These calculated values have been blurred a little, so none is exact

{"formula": "wurtzite AlN", "case": "gallium–yttrium defect pair (Ga_Al–Y_Al)", "xc": "approximate HSE06", "binding energy Eb (Ga_Al⁰ + Y_Al⁺¹ → (Ga_Al-Y_Al)⁺¹, positive = bound) [eV]": 0.41}